## AlxGa1−xSb (x = 0.8125)/InxAl1−xAs (x = 0.4375) (substrate: CdSe(001))
ML-HSE06 + spin-orbit coupling results
remark: this method failed a lab check
barrier height for holes going from Al0.8125Ga0.1875Sb to In0.4375Al0.5625As: 0.5 eV

## AgCuLi3NaSb2 (Pmm2)
ML-r2SCAN+rVV10 results
electron effective mass: 0.3 mₑ

## LaAu4 (I4/m), (121) surface
ML-r²SCAN results
specific surface energy: 0.8 J m-2

## cubic SrTiO3(110)/tetragonal BaTe3(001) heterojunction
ML-r2SCAN+rVV10 with HSE06 band edges results
barrier height for holes going from SrTiO3 to BaTe3: -1.4 eV

## O9Ta3Y (C2/m), antisite yttrium on the tantalum sublattice, in the growth limit that most favours this defect
ML-r2SCAN with HSE06 band edges results
remark: further charges may be stable
formation energy ΔE_f with the Fermi level at the center of the bandgap: 2.2 eV

## Ti2In5 on 3C-SiC(110)
ML-r²SCAN results
interfacial energy per unit area (γ_int): 2.1 J m-2

## Pr2Sc6Mn2In6Pd3 (R-3m)
ML-r²SCAN results
room-temperature resistivity: 107 micro-ohm cm

## Au2Pd3 (I-43d), neutral gold vacancy, gold chemical potential at its upper limit
ML-r²SCAN results
E_form: 1.2 eV